ML-DFT-r2SCAN predicts that amorphous Ga79Fe21 (remark: a learned potential made the glass) has a formation energy of 0.1 eV/atom. ML-DD-RSH-CAM predicts that O vacancy in CuMoO2 (space group R-3m) (remark: further charges may be stable) has a transition level above valence band (+1/0) of 0.7 eV. ML-r²SCAN+rVV10 predicts that 72Al2O3-28P2O5 glass (mol%) (remark: a learned potential made the glass) has a Young's modulus of 108 GPa. ML-r²SCAN+rVV10 with HSE06 band edges predicts that cubic BeS (110) covered by rutile-type IrO2 (101) (remark: this method failed a lab check) has an electron barrier of 2.6 eV. ML-GW (G0W0@r²SCAN) gives LiAgAu2F2 (space group No. 11) a predicted band gap of 0.8 eV. ML-DFT-r2SCAN predicts that crystalline AlTaN2/a-HfO2 (remark: a learned potential made the glass; this method failed a lab check) has an effective work function of 3.9 eV. ML-HSE06 + spin-orbit coupling gives the In0.25Al0.25Ga0.5P/GaAsP (P fraction 0.125) heterojunction, (001) orientation, at the in-plane lattice constant of GaAs (remark: this method failed a lab check) a hole barrier from the first layer into the second of -0.5 eV. ML-HSE06 + spin-orbit coupling predicts that the AlGaAs (Al fraction 0.8125)/GaP heterojunction, (001) orientation, at the in-plane lattice constant of GaP (remark: this method failed a lab check) has a hole barrier from the first layer into the second of 0.2 eV. an ML model of a learned potential predicts that Al0.54Si0.46O0.995N0.49 glass has a density of 2.8 g/cm³. ML-r²SCAN+rVV10 with HSE06 band edges predicts that Immm K2PtS2(011) on Ia-3 In2O3(110) has a valence offset (film less substrate) of 1.8 eV. ML-r²SCAN+rVV10 predicts that scandium thiophosphate (ScPS4) (space group No. 14) has a bulk modulus of 22 GPa. ML-DFT-r2SCAN gives SrCaGa6Ag2 (space group I-4m2) a plasma frequency of 4.2 eV. ML-r²SCAN+U gives CoPa3(SiO4)6 (space group R3) a mean electron effective mass of 26 m_e. an ML model of a dielectric-dependent hybrid + spin-orbit coupling predicts that the La0.5Y0.5Al0.25Ga0.75O3/PbHfO3 heterojunction, (001) orientation, at the in-plane lattice constant of Ba0.5Pb0.5SnO3 (remark: this method failed a lab check) has an electron barrier from the first layer into the second of -1.3 eV. ML-r²SCAN+rVV10 gives the (10-10) Cs3Ce3Y4Te3S9 surface (space group No. 187) an ionization energy of 3.2 eV. ML-r²SCAN+rVV10 gives RbOsCl6 (space group No. 166) a mean electron effective mass of 6 m_e.